According to ML-r2SCAN and r2SCAN+rVV10, ordered Al$_{0.125}$Ga$_{0.875}$SbTe$_{4}$ in P2/m has a static dielectric constant of 29. According to ML-r2SCAN with HSE06 band edges, ZnO (000-1) covered by LaIr$_{2}$ (remark: this method failed a lab check) has an electron barrier of 0.1 eV. At the ML-r2SCAN+rVV10 level, a (100) slab of FeGa$_{2}$Al in P-42$_{1}$m shows a surface energy of 1.8 J/m2. At the ML-DFT-r2SCAN level, BaIr4Si2 in P42/mnm shows an estimated band gap of 0.0 eV. At the ML-r2SCAN+rVV10 level, SrRuO(O2)2 in P4/mcc shows a formation energy of -1.4 eV/atom. At the ML-DFT-r2SCAN level, crystalline Pd3Ir on amorphous HfSiO4 with 7 O/nm² between them (remark: a learned potential made the glass) shows a unrelaxed work of separation of 1.0 J/m². At the ML-HSE06 + spin-orbit coupling level, the InAlP (In content 68.75%)–InGaAs (In content 12.5%) heterointerface on GaP(110) (remark: this method failed a lab check) shows a hole barrier from the first layer into the second of -0.6 eV. According to ML-r2SCAN with HSE06 band edges, interstitial O in Y2AgCuO4 in P2/c (remark: further charges may be stable) has a transition level above valence band (+1/0) of 0.7 eV.